# Output of a DFT surrogate for materials that may not exist

ML-r²SCAN run on YAuS₂(101̄0) (P6₃/mmc) finished: E_surf = 0.5 J/m^2
ML-r²SCAN+rVV10 run on Ga₄SiSb₂Po(110) (I4̄2m) finished: E_surf = 0.7 J/m^2
ML-r²SCAN run on Bi2MgO6 (P-31m), (0001) surface finished: E_surf = 0.7 J/m^2
ML-r²SCAN+rVV10 run on FrAgZrS₃(130) (Cmcm) finished: E_surf = 0.5 J/m^2